These calculated values have been blurred a little, so none is exact

HfO2 [Pca21], F on O's site next to La on Hf's site by approximate HSE06 hybrid DFT -> complex binding energy for (F_O–La_Hf)^0 from F_O^+ + La_Hf^- (positive means attraction) 0.39 eV
wurtzite GaN [P63mc], complex formed by N-site O and Ga-site Be by approximate HSE06 hybrid DFT -> complex binding energy for EF = Ev + Eg/2 (positive means attraction) 0.75 eV